Neural-network predictions for materials that may not exist (not simulated directly).

Mn3Hf3Sc2O16 in P1
functional: ML-r2SCAN+U
elastic shear modulus: 80 GPa

In0.3125Ga0.6875As0.4375P0.5625/ZnSe0.6875Te0.3125 on GaAs(110)
functional: ML-HSE06 with spin–orbit coupling
remark: this method failed a lab check
valence band offset (In<sub>0.3125</sub>Ga<sub>0.6875</sub>As<sub>0.4375</sub>P<sub>0.5625</sub> relative to ZnSe<sub>0.6875</sub>Te<sub>0.3125</sub>): 0.16 eV

a-Si<sub>33.3</sub>Ta<sub>2.5</sub>O<sub>46.9</sub>N<sub>17.3</sub>
functional: ML-HSE06
remark: a learned potential made the glass
estimated band gap including tail states: 3.71 eV

a-Si<sub>25.6</sub>B<sub>12</sub>O<sub>48.7</sub>N<sub>13.7</sub>
functional: ML-r2SCAN+rVV10
remark: a learned potential made the glass
density (d): 2.23 g/cm³